Q: What does ML-r2SCAN give for rhombohedral Al8Ge5Ir7 [R3m]?
A: The magnetic moment is 0.000 μB/atom.

Task: estimate the ML-r²SCAN shifted to the HSE06 gap result for tetragonal CuGa2AsSe2 [I-4m2].
Answer: direct absorption at 589 nm 9.4 per μm